Formula & Space group & Case & Theory & Remark & Result \\
\hline
BaMgSnSb2O7 & Imma & - & ML-r²SCAN & - & predicted derivative of the band gap with respect to ln V 0.81 eV \\
orthorhombic Tl$_3$FeI$_5$ & Pmma, no. 51 & - & ML-r²SCAN+U+rVV10 & - & E(VB) − E(VB−1) in the spin channel of the valence-band maximum 0.008 eV \\
monoclinic Fr$_2$SiB$_4$S$_9$ & C2, no. 5 & - & ML-r²SCAN+rVV10 shifted to the HSE06 gap & - & lowest photon energy with direct absorption coefficient α$_{dir}$ ≥ 1 μm⁻¹ 3.97 eV \\
orthorhombic Ta$_2$IrRuO$_8$ & Cmmm, no. 65 & - & ML-r²SCAN & - & maximum spin moment within an atomic sphere 0.46 Bohr magnetons \\
RuTe7S4O28 & P1 & - & ML-r²SCAN, of the electrons alone, at long wavelengths & - & n 2.03 \\
tetragonal MnAl$_2$ (101) & I4$_1$/amd, no. 141 & - & ML-r²SCAN & - & direction-averaged surface stress (tensile positive) 1.27 N/m \\
bct In(110)/hexagonal SrIn$_2$P$_2$(0001) stack & - & - & ML-r²SCAN+rVV10 & - & smallest cross-interface atomic separation 2.93 Å \\
OsSeS & I-4 & - & ML-r²SCAN+rVV10 & - & hole eff. mass (c direction) 1.22 m_e \\
Rb2Ba2US6 & Cc & - & ML-HSE06 & - & predicted direct band gap with SOC 2.08 eV \\
monoclinic yttrium orthotantalate (YTaO$_4$) & P2/c, no. 13 & - & ML-r²SCAN & - & average acoustic velocity 3.56 km/s \\
Ac2CaMnO6 & C2/m & - & ML-r²SCAN+U & - & energy offset of the next same-spin conduction band 0.24 eV \\
tetragonal Sc$_2$PtBi$_2$ & P4/mbm, no. 127 & - & ML-r²SCAN & - & maximum plasma frequency 2.96 eV \\
GaMg7 & P1 & - & ML-r²SCAN & - & interband contribution to ε$_2$ at 0.75 eV 119 \\
P-3m1 Ni2In3(01-11) on Pm-3m CsBaF3(100) & - & - & ML-r²SCAN+rVV10 with HSE06 band edges & this method failed a lab check & hole barrier height 5.09 eV \\
rhombohedral Sr$_2$Hf$_7$O$_{16}$ & R$\bar{3}$, no. 148 & neutral $\mathrm{V_{O}}$, O-rich chemical potentials & ML-r²SCAN & - & formation energy without structural relaxation 6.6 eV \\
BaCu(AsO4)F & P212121 & at 300 K & ML-r²SCAN & - & κ$_{ph}$ 1.53 W m⁻¹ K⁻¹ \\
rhombohedral SrNi$_5$P$_2$ & R$\bar{3}$m, no. 166 & - & ML-r²SCAN & - & interband contribution to ε$_2$ at 1.5 eV 19.4 \\
rhombohedral K$_4$La$_3$ScO$_8$ & R$\bar{3}$m, no. 166 & - & ML-r²SCAN & - & electronic band gap at the r2SCAN level without SOC 3.85 eV \\
Zr3GaN & Pm-3m & - & ML-r²SCAN & - & volumetric mass density 6.89 g/cm³ \\
Ta10Ga5Sn4Au3 & R-3m & - & ML-r²SCAN & - & Debye temperature T$_D$ 263 K \\
amorphous Si64Ni36 oxynitride with 10% N & - & - & ML-r²SCAN+rVV10 & a learned potential made the glass & ⟨CN_cation⟩ 4.15 \\
monoclinic strontium metaniobate (SrNb$_2$O$_6$) & C2/m, no. 12 & - & ML-HSE06 & - & predicted energy gap including spin-orbit interaction 5.23 eV \\
rhombohedral K$_3$La$_2$GeI$_8$Cl$_3$ & R3m, no. 160 & - & ML-r²SCAN+rVV10 and r²SCAN & - & summed IR intensity ΣI_IR 2353 km/mol \\
K2Li3AgGe6Cl18 & P21 & - & ML-r²SCAN+rVV10 & - & hole eff. mass (c direction) 5.1 m_e \\